Estimated by a model fitted to DFT

Q: What does ML-estimated hybrid DFT (HSE06) give for an As atom occupying an Al lattice site neighboring a Zn atom occupying an Al lattice site in theta-aluminium oxide (remark: shallow levels aren't counted)?
A: The (+/0) charge transition level above the VBM is 3.73 eV.